Machine-learning estimates, not calculations

Crystal; Theory; Remark; Result
cubic SrHg(100)/PuBr3-type DyCl3(021) stack; ML-predicted r2SCAN+rVV10; this method failed a lab check: work of separation; separation work 1.33 J m-2
tetragonal Sm2O2Te(101)/rhombohedral BaTiF6(10-10) stack; ML-predicted r2SCAN+rVV10; -; separation work 0.64 J m-2
P-6m2 WN(0001) on P41212 SiO2(001); ML-predicted r2SCAN+rVV10; this method failed a lab check: work of separation; separation work 2.56 J m-2
Ti(0001) on a ZrSiO4(101) (zircon structure) substrate; ML-predicted r2SCAN+rVV10; this method failed a lab check: a work of adhesion's change between two substrates; ideal work of separation (W_sep) 2.48 J m-2
TiAl(101) on a B-terminated VB2(0001) (aluminium diboride structure) substrate; ML-predicted r2SCAN+rVV10; this method has passed no lab check, and failed one on pairs that react; ideal work of separation (W_sep) 4.87 J m-2
tetragonal SrNb4O6(001)/cubic ScF3(100) stack; ML-predicted r2SCAN+rVV10; this method failed a lab check: work of separation; separation work 1.59 J m-2
Ca(001) on a Na2O(111) (antifluorite structure) substrate; ML-predicted r2SCAN+rVV10; this method failed a lab check: a work of adhesion's change between two substrates; ideal work of separation (W_sep) 0.42 J m-2
bcc Na(100)/cubic InP(100) stack; ML-predicted r2SCAN+rVV10; this method failed a lab check: work of separation; separation work 1.68 J m-2
R32 Ni3Se2(10-11) on Pm-3m YAg(100); ML-predicted r2SCAN+rVV10; -; separation work 3.04 J m-2
cubic HfRu(100)/tetragonal Sr3Ti2O7(001) stack; ML-predicted r2SCAN+rVV10; this method failed a lab check: work of separation; separation work 1.46 J m-2
Pt(111) on Sc-ended ScB2(0001) (aluminium diboride structure); ML-predicted r2SCAN+rVV10; this method has passed no lab check, and failed one on pairs that react; ideal work of separation (W_sep) 5.51 J m-2
tetragonal Ba2Nb5O9(001)/α-Cr2O3(0001) stack; ML-predicted r2SCAN+rVV10; this method failed a lab check: work of separation; separation work 2.34 J m-2
hexagonal CdS(11-20)/hexagonal In2Se3(10-10) stack; ML-predicted r2SCAN+rVV10; -; separation work 0.94 J m-2
P6/mmm ScB2(11-20) on P63/mmc BN(0001); ML-predicted r2SCAN+rVV10; this method failed a lab check: work of separation; separation work 0.46 J m-2
hexagonal Be(0001)/cubic Fe3O4(110) stack; ML-predicted r2SCAN+rVV10; -; separation work 1.99 J m-2
cubic HfN(100)/marcasite-type CuSe2(101) stack; ML-predicted r2SCAN+rVV10; -; separation work 2.49 J m-2